# Properties predicted by machine learning (not calculations)

Calculations on Na1 Pd2 S3 in P-3m1 with ML-HSE06 yield a predicted energy band gap of 1.48 eV.
With an ML model of the study of adsorption in HSE06+D4 (starting from r2SCAN's structures), we obtain for an Al5 Ni4 Ta1(100) slab in P-1 an adsorption energy ΔE_H calculated with HSE06+D4 of -0.89 eV.
With ML-r2SCAN+U, we obtain for Cu and Te on each other's sites in Cu3TeO(PO4)2 in P21/c (charge: 0) an energy required to interchange two atoms on nearby lattice sites of 2.25 eV.
Calculations on β-AlIn0.25Ga0.75O3/β-Al1.5Ga0.5O3 on β-Ga2O3(010) with an ML model of a dielectric-dependent hybrid + spin-orbit coupling (remark: this method failed a lab check) yield a valence band offset of β-AlIn0.25Ga0.75O3 with respect to β-Al1.5Ga0.5O3 of 0.05 eV.
Calculations on F-43m BeS(110) on Fm-3m SrTe(100) with ML-r2SCAN+rVV10 (remark: this method failed a lab check) yield an interfacial work of separation of 0.30 J/m².
Calculations on SrCaY2 in Pm with ML-r²SCAN yield a bulk elastic modulus of 23.4 GPa.
Calculations on a-SiAlOx (Si:Al = 81:19) with ML-r²SCAN (remark: a learned potential made the glass) yield an energy of formation (E_form) of -2.93 eV per atom.
With ML-r2SCAN+rVV10 with HSE06 band edges, we obtain for the hexagonal WN(0001)/tetragonal TeO2(100) interface (remark: this method failed a lab check) an Ec − EF at the interface of 2.04 eV.